Output of a DFT surrogate for known or invented materials

Formula, Symmetry, Case, Functional, Vacuum work function [eV]
AlB, "P2/m, No. 10", (001) surface, ML-r2SCAN, 4.22
In2Cs7, "P-3m1, No. 164", (01-11) surface, ML-r2SCAN+rVV10, 1.88
platinum(II) sulfide, "P3, No. 143", (01-12) surface, ML-r2SCAN, 5.52
FeMoP, "Pnma, No. 62", (100) surface, ML-r2SCAN, 4.36